Q: What does ML-r2SCAN give for ScCo<sub>2</sub>Cr (space group F-43m)?
A: The percentage of solar radiation absorbed by an opaque slab is 44 %.

Task: estimate the ML-r2SCAN result for LaY3Mg6 (space group P21/m).
Answer: percentage of solar radiation absorbed by an opaque slab 38 %

Task: estimate the ML-r2SCAN result for KAg2Ge (space group Fm-3m).
Answer: percentage of solar radiation absorbed by an opaque slab 50 %

Task: estimate the ML-r²SCAN+U result for Ba2NiVO6 (space group P-6m2).
Answer: percentage of solar radiation absorbed by an opaque slab 80 %